Surrogate-model predictions

diamond, mobile interstitial Zn in charge state 0 by ML-predicted HSE06 -> migration barrier 2.31 eV
GaAs in F-43m, As-site Cl with an adjacent As vacancy with charge +3, zinc-blende by estimated r2SCAN -> migration barrier 2.35 eV
wurtzite GaN, Nb on Ga's site next to Se on N's site by ML-estimated HSE06 (remark: shallow levels aren't counted) -> E_C − ε(+2/+1) 1.28 eV
wurtzite ZnO, S at an O site paired with a Fe interstitial by estimated HSE06 -> fixed-charge binding energy for S_O(0) + Fe_i(+1) → S_O–Fe_i(+1) 0.06 eV
low quartz (SiO2), P on Si's site next to interstitial Cu by estimated HSE06 -> binding energy (positive if they attract) (P_Si(+1) + Cu_i(+2) → P_Si–Cu_i(+3)) -2.03 eV
cuprite Cu2O, Al on Cu's site next to Zn on Cu's site by ML-HSE06 (remark: shallow levels aren't counted) -> energy of the +1/0 transition above the valence band top 1.63 eV
4H-SiC, P at a site normally held by C immediately neighbouring Te substituting for Si by ML-HSE06 -> stabilization energy of the pair in P_C(+1) + Te_Si(0) → P_C–Te_Si(+1) 0.34 eV
SiGe, ordered as zinc blende (the real alloy is random), nearest-neighbour pair of a single Sn atom replacing Ge and a vacancy on the Si sublattice by ML-estimated HSE06 (remark: shallow levels aren't counted) -> E(0/-1) − E_VBM 0.44 eV
rutile SnO2 in P42/mnm, Se at an O site beside Mg substituting for Sn by ML-estimated HSE06 (remark: shallow levels aren't counted) -> location of ε(+4/+2) above the valence band edge 0.88 eV
ZrO2 in P42/nmc, vacancy-mediated Al_Zr (V_Zr partner) [-5], tetragonal by ML-estimated r2SCAN -> migration barrier 2.59 eV
Al2O3 in C2/m, S_i, q = +2, θ-phase by estimated HSE06 -> activation energy for migration 0.73 eV
HfO2 in Pca21, interstitial H beside substitutional Be on the Hf sublattice by ML-estimated HSE06 -> binding energy of the neutral pair 5.3 eV
CaF2, Mo_i in the +1 charge state, fluorite-type by ML-predicted HSE06 -> migration enthalpy 1.82 eV
wurtzite AlN, complex of chlorine on the nitrogen site and germanium substituting for aluminum by estimated HSE06 -> binding energy (positive if they attract) (Cl_N(0) + Ge_Al(-1) → Cl_N–Ge_Al(-1)) 1.62 eV
hexagonal La2O3 in P-3m1, one Cd atom in place of a host La atom adjacent to substitutional Ti on the La site by estimated HSE06 -> binding energy of the complex formed via Cd_La(-1) + Ti_La(+1) → Cd_La–Ti_La(0) 0.43 eV
Si in Fd-3m, Mn atom at an interstitial site [+3], diamond-cubic by estimated r2SCAN -> migration energy 0.92 eV
ZnSe in F-43m, S_int in charge state -2, zinc-blende by ML-HSE06 -> energy barrier for diffusion (excluding formation) 1.06 eV
zinc-blende BAs, Ta in interstitial configuration with charge +1 by surrogate HSE06 -> hopping barrier for long-range diffusion 2.61 eV
bixbyite In2O3, one N atom in place of a host O atom paired with one S atom in place of a host O atom at nearest-neighbour distance by surrogate HSE06 -> binding energy (positive if they attract) (N_O(+1) + S_O(0) → N_O–S_O(+1)) 1.64 eV
cubic Sc2O3 in Ia-3, complex of magnesium replacing a scandium atom and interstitial sodium by ML-HSE06 -> neutral complex dissociation energy 5.42 eV
sinoite (Si2N2O), Sb_Si-Co_i complex by ML-HSE06 -> binding energy (positive if they attract) (Sb_Si(-1) + Co_i(+1) → Sb_Si–Co_i(0)) 1.72 eV
rutile GeO2, diffusing As interstitials with charge +5 by ML-predicted r2SCAN -> migration barrier 1.28 eV
bulk 2H-WS2, O_i interstitial beside substitutional Zr on the W sublattice by surrogate HSE06 (remark: shallow levels aren't counted) -> ε(0/-1) − E_V 0.38 eV
3C-GaP, C on P's site next to Mo on Ga's site by ML-estimated HSE06 -> pair binding energy at total charge +1 0.99 eV